LaYRh$_{2}$In$_{4}$ (space group Amm2) by ML-r²SCAN -> ħω_p 3.65 eV
SrMgAu4In2 (space group R-3m) by ML-r²SCAN -> ħω_p 5.86 eV
Tb$_{2}$Cr$_{2}$C$_{3}$ (space group C2/m) by ML-r²SCAN -> ħω_p 2.19 eV
IrCuAl$_{2}$ (space group P4/mmm) by ML-r²SCAN -> ħω_p 5.65 eV